Estimated by a model fitted to DFT

surrogate DFT (r2SCAN) gives nickel interstitial migration in zirconia [P42/nmc, no. 137] (tetragonal, neutral charge state) a migration barrier of 1.24 eV.

surrogate hybrid DFT (HSE06) predicts that La_Zn-Sn_Zn in zinc oxide has an association energy for neutral defects (energy cost of separating the pair) of 0 eV.

surrogate hybrid DFT (HSE06) predicts that Ta_In-Ni_i in CuAu-I ordered In0.5Ga0.5As [P-4m2, no. 115] (atomically ordered alloy) (remark: shallow levels aren't counted) has a (+/0) charge transition level above the VBM of 0.53 eV.

ML-estimated DFT (r2SCAN) predicts that Ta migration by the vacancy mechanism in Al2O3 [C2/m] (θ-phase, on Al's site, paired with a vacancy of Al, charge -1) has a migration barrier of 2.84 eV.

ML-estimated hybrid DFT (HSE06) predicts that Mg_Si-Si_C in 4H-silicon carbide has an association energy for neutral defects (energy cost of separating the pair) of 1.42 eV.

ML-estimated DFT (r2SCAN) predicts that antimony interstitial migration in scandium oxide [Ia-3, no. 206] (bixbyite, 3+ charge state) has a migration barrier of 1.87 eV.

estimated hybrid DFT (HSE06) gives As_Ca-Y_Ca in calcium fluoride [Fm-3m, no. 225] an association energy for (As_Ca-Y_Ca)^2+ formed from As_Ca^+ + Y_Ca^+ (energy cost of separating the pair) of -0.12 eV.

ML-predicted hybrid DFT (HSE06) predicts that Re on Be's site next to a vacancy of Be in wurtzite BeO [P63mc] has an association energy for (Re_Be-V_Be)^2+ formed from Re_Be^3+ + V_Be^- (energy cost of separating the pair) of 2.35 eV.

ML-hybrid DFT (HSE06) predicts that Sn_Hf-N_i in baddeleyite-type hafnium oxide has an association energy for neutral defects (energy cost of separating the pair) of 0.17 eV.

estimated hybrid DFT (HSE06) predicts that F_O-Co_i in rutile tin dioxide (remark: shallow levels aren't counted) has a (3+/2+) charge transition level above the VBM of 1.6 eV.

surrogate hybrid DFT (HSE06) predicts that Sc on Ga's site next to Y on Ga's site in wurtzite GaN [P63mc] has an association energy for neutral defects (energy cost of separating the pair) of 0 eV.

ML-predicted hybrid DFT (HSE06) predicts that In_Hf-Sr_Hf in ordered Hf0.5Zr0.5O2 [Pc, no. 7] (atomically ordered alloy) (remark: shallow levels aren't counted) has a (+/0) charge transition level above the VBM of 0.61 eV.

ML-hybrid DFT (HSE06) gives Al_Ti-Li_i in rutile titanium dioxide [P42/mnm, no. 136] an association energy for Fermi level in the middle of the gap (energy cost of separating the pair) of 0.14 eV.

ML-estimated hybrid DFT (HSE06) predicts that Zn_Al-Zr_Al in aluminum nitride has an association energy for (Zn_Al-Zr_Al)^+ formed from Zn_Al^0 + Zr_Al^+ (energy cost of separating the pair) of 0.16 eV.

estimated hybrid DFT (HSE06) predicts that F_O-Hf_Ga in IGZO [P2/m, no. 10] (atomically ordered alloy) has an association energy for neutral defects (energy cost of separating the pair) of -0.3 eV.

estimated hybrid DFT (HSE06) gives interstitial Be next to interstitial Ga in beta-Ga2O3 [C2/m] (remark: shallow levels aren't counted) a (5+/3+) charge transition level below the CBM of 1.31 eV.